We used a machine-learned model to estimate what the named method would give for every value below; these are not calculations or measurements. Some random noise has been added.

The ML-HSE06 number for the binding energy (positive if they attract) (between neutral defects) of the S–Na complex (S<sub>i</sub>–Na<sub>Ge</sub>) in zinc-blende SiGe (ordered mixed crystal) is 3.03 eV.
In this work, the E_bind (neutral pair from neutral constituents, energy released on pairing) for a lanthanum dopant on a silicon site paired with an indium dopant on a silicon site in zincblende Si0.5Ge0.5 (F-43m, cubic, ordered arrangement of the alloy atoms) at the ML-HSE06 level is 0.7 eV.
With ML-r2SCAN, the solute segregation energy (energy with the dopant at its preferred interface site less that with it in the semiconductor) for the W interstitial placed at the ytterbium-on-SiGe(001) interface (remark: an idealized interface) is about -2.31 eV.
Note on an overlayer of tin(100) on Nb-terminated Nb2AlC(0001) with Si at an areal density of 5.0 nm^-2 at the buried interface (remark: this method has passed no lab check, and failed one on pairs that react): relaxed work of adhesion with ML-r2SCAN+rVV10 is 2.2 J/m^2.
For the a-TiO2/silicon(001) heterointerface hosting one Ti atom in an interstitial position (remark: an idealized interface; a learned potential made the glass), the ML-r2SCAN dopant segregation energy (positive if the dopant prefers the semiconductor interior to every interface site) is -2.1 eV.
At the ML-r2SCAN+rVV10 level, the relaxed separation work (lower of the values for leaving the impurity on the film or on the substrate) for nickel monoaluminide (110) in contact with B-terminated zirconium diboride (0001) across an interface containing F at a dose of 5.8e14 cm^-2 (remark: this method has passed no lab check, and failed one on pairs that react) is 2.46 J/m^2.
Applied to a bromine atom occupying an oxygen lattice site paired with a platinum interstitial defect in rutile germanium oxide, ML-HSE06 gives the binding energy (positive if they attract) (between neutral defects) as -0.5 eV.
The ML-r2SCAN functional places the dopant segregation energy for VRh3 (relaxed from COD 1523066) on SiGe(001) with the Mg_Si substitutional defect at the interface (remark: an idealized interface) at -1.8 eV.
Entry for Au on Ge's site next to Zn on Ge's site in diamond-cubic Ge (Fd-3m): ML-HSE06 binding energy (positive if they attract) (between neutral defects) = 0.9 eV.
As for Mg at a site normally held by Ge located at the germanium(001)/a-La2O3 boundary (remark: an idealized interface; a learned potential made the glass), the segregation energy per dopant atom with ML-r2SCAN comes out at -3.4 eV.
